Bi₃MgFr₁₈H₁₁ (Cmmm, #65) was studied in ML-r2SCAN, where its electron effective mass m* equals 0.254 m0.

Within ML-HSE06, Co2(SO4)3 (R-3) is found to have a high-frequency dielectric constant of 3.59.

Sc₁₀GeAs₂PdSe₆ (P2/m, #10) was studied in ML-r2SCAN, where its bulk modulus B0 equals 84 GPa.

Within ML-r2SCAN, CuScCa₄P₄ (C2/c, #15) is found to have a direction-averaged coefficient of linear thermal expansion (CLTE) at 300 K of 13.0 ppm/K.

Eu and Sn on each other's sites in EuSnZn (P4/nmm) (charge: 0) was studied in ML-r2SCAN+rVV10, where its defect formation energy E_form of a closely spaced antisite pair equals 3.56 eV.

Within ML-r2SCAN+rVV10, C22H28Cl2N4O2TaS2 (P-1) is found to have an electron effective mass m* of 13.8 m0.

U₂SrS₆ (P3̄1m, #162) was studied in ML-r2SCAN, where its clamped-ion permittivity ε∞ computed with the r2SCAN functional equals 6.27.

Within ML-r2SCAN, Ga₇Ag₃S₁₂ (C2/m, #12) is found to have an effective mass of holes of 1.54 m0.

Within ML-r2SCAN, Mg₃Sr₂ (P4/mmm, #123) is found to have a ħω_p of 4.60 eV.

AlCrMo₂B₈ (P6/mmm, #191) was studied in ML-r2SCAN, where its G equals 174 GPa.

Within ML-r2SCAN+rVV10, LaOIr₂ (Cmcm, #63) is found to have a G of 64 GPa.

The (112̄1) surface plane of Cu₁₄Fe₁₃Zr₉Mg₆Si₄ (P6̄2m, #189) was studied in ML-r2SCAN, where its surface energy per unit area equals 1.84 J m⁻².